NiPS3 (C2/m) / ML-r²SCAN+rVV10 / separation between the lowest conduction band and the next one of the same spin 0.0 eV
CaMn3BrO6 (P63/mmc) / ML-r2SCAN / separation between the lowest conduction band and the next one of the same spin 0.0 eV
YFe2SnO6 (P1) / ML-r²SCAN+U / separation between the lowest conduction band and the next one of the same spin 0.3 eV
CoNbF6 (R-3) / ML-r²SCAN+U / separation between the lowest conduction band and the next one of the same spin 0.0 eV
MnTiWO6 (P-31c) / ML-r²SCAN+U / separation between the lowest conduction band and the next one of the same spin 0.0 eV
Fr4MnF6 (R-3c) / ML-r²SCAN+U / separation between the lowest conduction band and the next one of the same spin 1.4 eV
Ba(CH3)2(CrH4)2 (Pbcn) / ML-r²SCAN+rVV10 / separation between the lowest conduction band and the next one of the same spin 0.0 eV
CaCrMnFeO6 (Pc) / ML-r²SCAN+U / separation between the lowest conduction band and the next one of the same spin 0.0 eV